Crystal  Symmetry  Method  Result
Cu₂In₃SSiZn  No. 8  ML-r2SCAN  bulk modulus under hydrostatic loading 66 GPa
Co₃Pd  No. 25  ML-r2SCAN  elastic stiffness constant C66 83.9 GPa
AlBCu₁₂Si₄  No. 189  ML-r2SCAN  cohesive energy per atom 4.20 eV atom⁻¹
Mg₃H₁₀Ru₃C₁₂Se₂  No. 2  ML-r2SCAN+rVV10  predicted dE_g/d ln V -0.23 eV